Machine-learning estimates for known or invented materials (not simulated directly).

At the ML model of a dielectric-dependent hybrid+SOC level, the junction between SrGeO3 and NaTaO3 on LaAlO3(001) (remark: this method failed a lab check) shows a hole barrier from the first layer into the second of 0.47 eV.

According to an ML model of a dielectric-dependent hybrid+SOC, the junction between NaTaO3 and NaSbO3 on LSAT(001) (remark: this method failed a lab check) has a hole barrier from the first layer into the second of 0.47 eV.

According to an ML model of a dielectric-dependent hybrid+SOC, the junction between β-Al0.75In0.5Ga0.75O3 and β-Ga2O3 on β-Al0.25Ga1.75O3(001) (remark: this method failed a lab check) has a hole barrier from the first layer into the second of 0.14 eV.

According to an ML model of a dielectric-dependent hybrid+SOC, the junction between KxNa1−xSbO3 (x = 0.5) and KTaxSb1−xO3 (x = 0.5) on KSbO3(001) (remark: this method failed a lab check) has a hole barrier from the first layer into the second of 0.09 eV.

At the ML model of a dielectric-dependent hybrid+SOC level, the junction between AgNbO3 and KNbO3 on CaTiO3(001) (remark: this method failed a lab check) shows a hole barrier from the first layer into the second of 1.14 eV.

According to an ML model of a dielectric-dependent hybrid+SOC, the junction between LaxBi1−xScO3 (x = 0.5) and NaSbO3 on NdScO3(001) (remark: this method failed a lab check) has a hole barrier from the first layer into the second of 1.33 eV.

At the ML model of a dielectric-dependent hybrid+SOC level, SrGeO3/Sr0.5Ca0.5Sn0.25Ti0.75O3 on PrScO3(001) (remark: this method failed a lab check) shows a hole barrier from the first layer into the second of 0.26 eV.

At the ML model of a dielectric-dependent hybrid+SOC level, the junction between La0.5Y0.5Al0.5In0.5O3 and PbTiO3 on Ba0.5Sr0.5TiO3(001) (remark: this method failed a lab check) shows a hole barrier from the first layer into the second of -1.36 eV.

According to an ML model of a dielectric-dependent hybrid+SOC, the junction between KxAg1−xTaO3 (x = 0.5) and CaHfxSn1−xO3 (x = 0.25) on BiAl0.75Sc0.25O3(001) (remark: this method failed a lab check) has a hole barrier from the first layer into the second of 1.08 eV.

At the ML model of a dielectric-dependent hybrid+SOC level, the junction between SrSnO3 and AgTaO3 on NaSbO3(001) (remark: this method failed a lab check) shows a hole barrier from the first layer into the second of -1.39 eV.

At the ML model of a dielectric-dependent hybrid+SOC level, the junction between β-(InxGa1−x)2O3 (x = 0.125) and β-AlInxGa1−xO3 (x = 0.5) on β-Al0.25Ga1.75O3(−201) (remark: this method failed a lab check) shows a hole barrier from the first layer into the second of -0.09 eV.

At the ML model of a dielectric-dependent hybrid+SOC level, the junction between CaHfxTi1−xO3 (x = 0.25) and LaxBi1−xScO3 (x = 0.5) on SrTi0.5Ge0.5O3(001) (remark: this method failed a lab check) shows a hole barrier from the first layer into the second of -1.09 eV.